Estimates, from a fitted model

For each compound: ML-estimated volume per atom [Å³ per atom]; ML-estimated Debye temperature [K]; ML-estimated Young's modulus [GPa]
Pbca VInH4O6 = 10.48 370 54
N3W = 12.12 360 159
SrPr2Ge2 = 29.0 250 80
NaBeH5CNF4 = 9.41 380 31.9
RuCaI6 = 38.1 120 17.1
C4HBr2KO4 = 16.42 200 16.0
Ba2BClO3 = 19.19 250 52
P21/m Ba2Mg2HgSi3O12(OH) = 12.70 390 111
Ba0.92Ca0.08MnO3 = 12.99 410 142
Cr3La4O4 = 17.87 300 106
Rb1.54Ti4.37Cu3.63O16 = 12.49 430 123
MgPt0.9Pd0.1Au2O4 = 12.67 290 132
Cr4Nb2P4O23 (#2) = 12.41 490 119
ErGe2Pd = 18.56 280 114
GaCo3 (#194) = 11.70 360 160
Pr2Y1.8Tb1.2Si2 = 27.3 250 83